# Values estimated by a neural network for possibly hypothetical materials

We ran ML-r2SCAN meta-GGA on Ca14Ga49Cu12Ir3 (space group Cm) and found that its resistivity times mean free path along best axis is 15 ×10⁻¹⁶ Ω m².
We ran ML-r2SCAN meta-GGA on Hf3Au2Sn4 (space group C2/m) and found that its resistivity times mean free path along best axis is 18 ×10⁻¹⁶ Ω m².
When MgSr3Pt2 (space group C2/m) is calculated with ML-r²SCAN+rVV10, the resistivity times mean free path along best axis is 30 ×10⁻¹⁶ Ω m².
We ran ML-r2SCAN meta-GGA on Sr2Pt5Au5 (space group Pmmm) and found that its resistivity times mean free path along best axis is 14 ×10⁻¹⁶ Ω m².
When Y10InZn3 (space group P63/mmc) is calculated with ML-r2SCAN meta-GGA, the resistivity times mean free path along best axis is 39 ×10⁻¹⁶ Ω m².
We ran ML-r2SCAN meta-GGA on Zn2InAl8 (space group Amm2) and found that its resistivity times mean free path along best axis is 6.7 ×10⁻¹⁶ Ω m².
We ran ML-r2SCAN meta-GGA on Sr2Zr3GeSb9Rh4 (space group P-6m2) and found that its resistivity times mean free path along best axis is 22 ×10⁻¹⁶ Ω m².
We ran ML-r2SCAN meta-GGA on Nb4InGaCS (space group P4mm) and found that its resistivity times mean free path along best axis is 14 ×10⁻¹⁶ Ω m².
We ran ML-r²SCAN+rVV10 on Sr3Ag2Sb2 (space group C2/m) and found that its resistivity times mean free path along best axis is 22 ×10⁻¹⁶ Ω m².
When Sc2CuAl8 (space group P4/mmm) is calculated with ML-r2SCAN meta-GGA, the resistivity times mean free path along best axis is 14 ×10⁻¹⁶ Ω m².
We ran ML-r2SCAN meta-GGA on Ta3P2 (space group P4/m) and found that its resistivity times mean free path along best axis is 21 ×10⁻¹⁶ Ω m².
When WIrB (space group Pnma) is calculated with ML-r2SCAN meta-GGA, the resistivity times mean free path along best axis is 20 ×10⁻¹⁶ Ω m².